Values estimated by a neural network for real and hypothetical materials (not first-principles results).

formula; functional; remark; Young's modulus E [GPa]
glassy C-H-Si (34 at.% H and 25 at.% Si, balance C, ρ = 2.647 g/cm³); ML-r2SCAN+rVV10; a learned potential made the glass; 251
amorphous Ag39Si36Y25 oxide; ML-r2SCAN+rVV10; a learned potential made the glass; 78